Machine-learning estimates, not calculations

1. Pt(001) bonded to B-terminated ScB2(0001) (aluminium diboride structure): ML-estimated r2SCAN+rVV10 (remark: this method has passed no lab check, and failed one on pairs that react) work of separation W_sep 5.12 J m-2
2. NiSb2(010) on top of AlNbO4(110): ML-estimated r2SCAN+rVV10 (remark: this method failed a lab check: work of separation) work of separation W_sep 0.69 J m-2
3. Fm-3m Yb(111) on R-3m RbLuO2(10-14): ML-estimated r2SCAN+rVV10 (remark: this method failed a lab check: work of separation) work of separation W_sep 0.78 J m-2
4. Al(110) on top of Nb5Se4(110): ML-estimated r2SCAN+rVV10 work of separation W_sep 1.19 J m-2
5. MoSe2(0001) on top of SnO2(110): ML-estimated r2SCAN+rVV10 work of separation W_sep 0.42 J m-2
6. Fm-3m Au(110) on P41212 SiO2(001): ML-estimated r2SCAN+rVV10 (remark: this method failed a lab check: work of separation) work of separation W_sep 1.17 J m-2
7. ErSb(100) on top of Nb5Si3(100): ML-estimated r2SCAN+rVV10 work of separation W_sep 2.2 J m-2
8. Pnnm Ti2Se(100) on Fd-3m MgCu2(110): ML-estimated r2SCAN+rVV10 work of separation W_sep 2.88 J m-2
9. NbGa3(112) on top of Sr3P4(010): ML-estimated r2SCAN+rVV10 (remark: this method failed a lab check: work of separation) work of separation W_sep 1.24 J m-2
10. I-42d CuInTe2(110) on Fm-3m GeTe(100): ML-estimated r2SCAN+rVV10 work of separation W_sep 0.48 J m-2
11. Cmce KO(010) on Cc Cu2SnS3(010): ML-estimated r2SCAN+rVV10 work of separation W_sep 0.69 J m-2
12. LaRu2(100) on top of LaZn5(10-10): ML-estimated r2SCAN+rVV10 work of separation W_sep 3.15 J m-2
13. CoAl(110) on W-ended W2B(001) (CuAl2 structure): ML-estimated r2SCAN+rVV10 (remark: this method has passed no lab check, and failed one on pairs that react) work of separation W_sep 5.12 J m-2
14. Ti3O(10-11) on top of V2AlC(0001): ML-estimated r2SCAN+rVV10 work of separation W_sep 4.23 J m-2
15. TmIn3(111) on top of Ni2B(101): ML-estimated r2SCAN+rVV10 work of separation W_sep 3.06 J m-2
16. HfB12(110) on top of Lu2O3(110): ML-estimated r2SCAN+rVV10 (remark: this method failed a lab check: work of separation) work of separation W_sep 2.85 J m-2